Surrogate-model predictions

With estimated r²SCAN+rVV10, we obtain for K(110) on TiAl-ended Ti3AlN(001) (antiperovskite structure) (remark: this method has passed no lab check, and failed one on pairs that react) a work of separation of 0.8 J/m².
Calculations on Ti(0001) [P6₃/mmc]/GaP(111)B [F-43m] with estimated r²SCAN+rVV10 (remark: this method failed a lab check: work of separation) yield a work of separation of 3.8 J/m².
Calculations on the Ta₃N₅(011) (pseudobrookite structure)–CuPd(110) interface with estimated r²SCAN+rVV10 (remark: this method failed its lab check) yield a work of separation of 1.8 J/m².
With estimated r²SCAN+rVV10, we obtain for Zr₂InN(0001) [P6₃/mmc]/BP(111)B [F-43m] (remark: this method failed a lab check: work of separation) a work of separation of 3.8 J/m².
Calculations on F-43m TmNiSb(110) on F-43m ScPdSb(110) with estimated r²SCAN+rVV10 yield a work of separation of 3 J/m².
Calculations on GaS(0001) [P6₃/mmc]/FeBO₃(0001) [R-3c] with estimated r²SCAN+rVV10 yield a work of separation of 0.3 J/m².
With estimated r²SCAN+rVV10, we obtain for Cu(110) [Fm-3m]/NbSe₃(10-1) [P2₁/m] a work of separation of 1.2 J/m².
Calculations on P63/mcm Hf5Si3(10-10) on R-3c LaCuO3(11-20) with estimated r²SCAN+rVV10 yield a work of separation of 7.1 J/m².
With estimated r²SCAN+rVV10, we obtain for MgAu(100) [Pm-3m]/Th(111) [Fm-3m] a work of separation of 2.7 J/m².
Calculations on P-3m1 Zr5Te6(10-10) on Fm-3m Ca(111) with estimated r²SCAN+rVV10 yield a work of separation of 1.5 J/m².
Calculations on TaRu(110) [P4/mmm]/Ba₂SnO₄(001) [I4/mmm] with estimated r²SCAN+rVV10 (remark: this method failed a lab check: work of separation) yield a work of separation of 2 J/m².
With estimated r²SCAN+rVV10, we obtain for CuBS₂(101) [I-42d]/TaON(100) [P2₁/c] a work of separation of 0.8 J/m².